| compound | symmetry | method | Fröhlich coupling constant α for electrons |
|---|---|---|---|
| Sc<sub>2</sub>TeS<sub>2</sub> | Immm | ML-r2SCAN+rVV10 and r2SCAN | 0.99 |